- K₆MgTe₄ [P6̄]: ML-r²SCAN+rVV10 (remark: without LO-TO splitting) highest Γ-point phonon frequency 238 cm^-1
- junction between CaZr₀.₅Sn₀.₅O₃ and NaSbO₃, (001) orientation, at the in-plane lattice constant of SrTiO₃: an ML model of a dielectric-dependent hybrid+SOC (remark: this method failed a lab check) hole barrier from CaZr₀.₅Sn₀.₅O₃ into NaSbO₃ 0.22 eV
- CaNi₂ [P6₃/mmc]: ML-DFT (r2SCAN) predicted electronic band gap 0.00 eV
- P63/mmc Os(10-10) on P21/c La2Si2O7(001): ML-r²SCAN+rVV10 (remark: this method failed a lab check) work of separation (WoS) 1.44 J/m²
- UO₃ (uranium trioxide) [P2₁/m], (111̄) facet: ML-r²SCAN+U valence band maximum below the vacuum level 7.70 eV
- Zr₃CO₄ [P6₃/mmc]: ML-r²SCAN+rVV10 me* 0.72 mₑ
- (011)-oriented Nb₂Si surface [Pnma]: ML-DFT (r2SCAN) specific surface energy 2.53 J/m²
- Dy₂Sc₉Al₉In₆Ni₅Pb [P6̄2m]: ML-DFT (r2SCAN) heat of formation -0.60 eV/atom
- MgP [P4₂/mnm]: ML-DFT (r2SCAN) ε(0) 9.0
- KMg₂GaPH₅ [Pmn2₁]: ML-DFT (r2SCAN) heat of formation -0.35 eV/atom
- Li₄Al₂InAg [P4̄m2]: ML-DFT (r2SCAN) r2SCAN plasma frequency 5.57 eV
- orthorhombic perovskite lead zirconate [Pbam], Bi_Pb: an ML model of the study of a defect (r²SCAN, against HSE06's band edges, with one trapped carrier's self-interaction removed) (remark: further charges may be stable) E_form (mid-gap Fermi level, growth conditions favoring the defect) -0.07 eV
- AcH(CN2) [P21/m]: ML-DFT (r2SCAN) ε(0) 12.1
- ordered Cd₀.₅Mg₀.₅Se [P4̄m2], Se_Cd: ML-hybrid DFT (HSE06) (remark: further charges may be stable) (+/0) thermodynamic transition level above the valence band edge 0.69 eV
- TaRh₆In₅ [P3̄]: ML-DFT (r2SCAN) bulk modulus 174 GPa
- Ti₈Al₇Fe₄Sn₁₄Ge₃ [Cmmm]: ML-DFT (r2SCAN) average linear thermal expansivity at T = 300 K 12.8 10⁻⁶/K
- Li₈TbTe₆H₇ [P1]: ML-hybrid DFT (HSE06) (remark: 4f levels left out) predicted electronic band gap 2.47 eV
- film of cubic CoSi₂(111) on rhombohedral NaLuS₂(0001), lattice match 2: ML-r²SCAN+rVV10 (remark: this method failed a lab check) work of separation (WoS) 0.38 J/m²
- AgCuAl₂Te₄ [I4̄2m], N_Te: ML-r²SCAN+rVV10 with HSE06 band edges (remark: further charges may be stable) (0/-) thermodynamic transition level above the valence band edge 0.04 eV
- RbSnIO₆ [P312]: ML-DFT (r2SCAN) me* 0.59 mₑ
- Er3ZnAlS7 [P63]: ML-DFT (r2SCAN) (remark: without LO-TO splitting) highest Γ-point phonon frequency 485 cm^-1
- Si₃₃C₃₁ [Pm]: ML-r²SCAN, quasi-harmonic to first order mean linear thermal expansion coefficient at 300 K from r2SCAN 2.7 10⁻⁶/K
- (107)-oriented Ti₂Pd₃Cu₂ surface [I4/mmm]: ML-DFT (r2SCAN) work function 4.42 eV
- ErW(CN)₈·4H₂O [P4/nmm]: ML-r²SCAN+rVV10 valence-band hole effective mass 16.1 mₑ
- NiPtAu₃ [C2/c]: ML-DFT (r2SCAN) ωp 4.74 eV
- hexagonal BeO(101̄0)/cubic C(100) heterojunction: ML-r²SCAN+rVV10 with HSE06 band edges hole barrier from BeO into C -3.17 eV
- Mg4Be3SiAg2S10 [Pmn21]: ML-DFT (r2SCAN) ε(0) 7.7
- amorphous SiO₂/HfO₂ gate stack with 50% Gd–50% Tm oxide dipole layer: ML-DFT (r2SCAN) (remark: a learned potential made the glass; this method failed a lab check; the HfO2 is largely crystalline) change in threshold voltage -0.345 V
- Mn7Al8SnSe12S8 [P-1]: ML-HSE06+D3 heat of formation -1.01 eV/atom
- Ni₅Si₆ [P3̄m1]: ML-r²SCAN, quasi-harmonic to first order mean linear thermal expansion coefficient at 300 K from r2SCAN 9.9 10⁻⁶/K
- Zr (zirconium) [Im3̄m], isolated Ba impurity: ML-DFT (r2SCAN) heat of solution ΔH_sol from the pure element 2.23 eV
- hexagonal BN(0001) with an orthorhombic BaAg₂(112) overlayer: ML-r²SCAN+rVV10 with HSE06 band edges (remark: this method failed a lab check) electron injection barrier 0.97 eV